Rough figures, taken from calculations and perturbed at random.

What does approximate r2SCAN with HSE06 band edges give for the hole barrier of ScRu on InGaP2(001) (remark: this method failed its lab check)? about 1.38 eV.
Q: What is the approximate r2SCAN with HSE06 band edges hole barrier for the c-BN(001)/Hf interface (remark: this method failed its lab check)? A: 2.67 eV.
With the approximate r2SCAN with HSE06 band edges functional, the hole barrier for the AlGaSb₂(110)/CuAl interface (remark: this method failed its lab check) works out to about 0.49 eV.
For crystalline WN on amorphous ZrO2 with 7 O/nm² between them (remark: a learned potential made the glass; doubtful), we find the approximate r2SCAN with HSE06 band edges hole barrier to be about 2.56 eV.
With approximate r2SCAN with HSE06 band edges, the hole barrier for the β-Ga₂O₃(-201)/Hf₂Si interface (remark: this method failed its lab check) is 4.7 eV.
For a system consisting of the Si(111)/TiCu₂Al interface (remark: this method failed its lab check), the approximate r2SCAN with HSE06 band edges hole barrier is 0.97 eV.
In approximate r2SCAN+rVV10 with HSE06 band edges, the hole barrier associated with Fm-3m HfN(100) on F-43m AlAs(110) (remark: this method failed a lab check: a barrier's change between two metals on one substrate) is 1.02 eV.
Within approximate r2SCAN+rVV10 with HSE06 band edges, the hole barrier for a tetragonal WSi₂(001)/cubic PbTiO₃(100) Schottky contact (remark: this method failed a lab check: a barrier's change between two metals on one substrate) comes to about 2.3 eV.
The hole barrier that approximate r2SCAN+rVV10 with HSE06 band edges assigns to Pm-3m ZrIr3(111) on P-3m1 Ba5Ta4O15(0001) (remark: this method failed a lab check: a barrier's change between two metals on one substrate) is about 4.79 eV.
The entry for Hf2Ga3 on H-terminated diamond(001) (remark: this method failed its lab check) records the approximate r2SCAN with HSE06 band edges hole barrier as about 0.57 eV.
The hole barrier that approximate r2SCAN+rVV10 with HSE06 band edges assigns to a monoclinic TaSe₃(001)/tetragonal Sr₂TiO₄(110) Schottky contact (remark: this method failed a lab check: a barrier's change between two metals on one substrate) is about 1.3 eV.
Going by approximate r2SCAN with HSE06 band edges, the hole barrier for largely disordered Ag₃La on top of a-ZrO₂ (remark: a learned potential made the glass; doubtful) should be about 3.95 eV.
With exchange and correlation described by approximate r2SCAN+rVV10 with HSE06 band edges, the hole barrier for the 1L-WSe₂/Cr(110) interface (remark: this method failed a lab check: a barrier's change between two contacts, against spectra) is 1.04 eV.
